According to ML-r2SCAN+rVV10 with HSE06 band edges, monolayer GeSe on Bi(01-12) (remark: this method failed a lab check) has an electron barrier of 1.00 eV.

According to ML-DFT-HSE06, a (1 0 1)-oriented surface of Al₂O₂Se in Amm2, no. 38 (from the bulk band edges) has an ionization energy of 6.93 eV.

According to ML-HSE06+SOC, the junction between AlₓGa₁₋ₓN (x = 0.25) and In₀.₀₆₂₅Al₀.₆₈₇₅Ga₀.₂₅N, strained to Al₀.₀₆₂₅Ga₀.₉₃₇₅N (0001) (remark: this method failed a lab check) has a hole barrier from the first layer into the second of 0.22 eV.

At the ML-DFT-PBEsol level, Tc8Te10Mo12As6P9 in I-4m2 shows a shear modulus of 53 GPa.

According to ML-DFT-r2SCAN, La₄Zn₂Fe₂CN in R3, no. 146 has a phonon-limited resistivity at 300 K of 142 μΩ cm.

According to ML-r2SCAN+U, KCu2H3W2O10 in C2/m has a predicted band gap of 2.38 eV.

According to ML-r2SCAN+rVV10, intermetallic RhCuAl₂ in Fm3̄m, no. 225 has a predicted band gap of 0.00 eV.

According to ML-r2SCAN+U+rVV10, Rb₂V₂In₂CuBr₆F₆ in P1̄, no. 2 has a mean electron effective mass of 9.6 m_e.

According to ML-DFT-r2SCAN, the neutral strontium vacancy (VSr) in strontium platinum germanide (SrPtGe₂) in Cmcm, no. 63 (Sr-rich) has a formation energy of 3.55 eV.

At the ML-r2SCAN+rVV10 level, Sr3Al2Ge3 in Cmcm shows a shear modulus of 32.1 GPa.

According to ML-r2SCAN+U+rVV10, a (101̄0)-oriented surface of rubidium calcium neptunium bromide (RbCaNpBr₆) in P3̄1c, no. 163 has a surface energy of 0.24 J/m2.

At the ML-r2SCAN with HSE06's shift level, amorphous Sb23In14Te63 (remark: a learned potential made the glass; this method failed a lab check) shows a predicted Tauc gap of 0.75 eV.

According to ML-DFT-r2SCAN, SrRhPd2Ga4 in R-3m has a plasma frequency of 4.74 eV.

At the ML-r2SCAN+rVV10 level, a-Hf₀.₆₇Al₀.₂₅Si₀.₀₈O₀.₇₅N₀.₇₅ (remark: a learned potential made the glass) shows a density of 8.20 g/cm³.

At the ML-r2SCAN+rVV10 with HSE06 band edges level, a carbon substitutional on arsenic (CAs) in As₂Se₆O₂₁ in P1̄, no. 2 (remark: further charges may be stable) shows a transition level above valence band (0/-1) of 1.78 eV.

According to ML-r2SCAN+rVV10, the (010) surface of Ba2Y2Zn3Sn2Se10 in Cc has a surface energy of 0.57 J/m2.

At the ML-r2SCAN+rVV10 level, a-Si₀.₄₉B₀.₂₇Sr₀.₂₄O₀.₈₂₉N₀.₅₃ (remark: a learned potential made the glass) shows a density of 3.05 g/cm³.

At the ML-r2SCAN+rVV10 level, a-C₅₃N₂₇Si₂₀ (mass density 2.559 g cm⁻³) (remark: a learned potential made the glass) shows a formation energy of -0.06 eV/atom.

According to ML-r2SCAN, quasi-harmonic to first order, Ca₆Ge₄SiS in Cmcm, no. 63 has a mean linear thermal expansion at 300 K by r2SCAN of 16.0 10⁻⁶/K.

According to ML-DFT-r2SCAN, a pair of Ru_Hf and Hf_Ru antisite defects in ordered Hf₀.₇₅Zr₀.₂₅Ru in Pmmm, no. 47 (charge: 0) has an energy to exchange two nearby atoms of 4.24 eV.

At the ML-DFT-r2SCAN level, molybdenum manganese nitride (MoMnN₂) in I4̄2d, no. 122 shows a formation energy of -0.48 eV/atom.

At the ML-DFT-r2SCAN level, intermetallic Y₂Mg₆Zn₂Sn in Cm, no. 8 shows a plasma frequency of 3.31 eV.

At the ML model of a dielectric-dependent hybrid+SOC level, the junction between BaₓSr₁₋ₓTiO₃ (x = 0.5) and NaSbO₃, strained to PbTiO₃ (001) (remark: this method failed a lab check) shows an electron barrier from the first layer into the second of -1.23 eV.

At the ML-DFT-r2SCAN level, amorphous Al41Ti41Si18 oxide (remark: a learned potential made the glass) shows a predicted gap with tail states of 3.01 eV.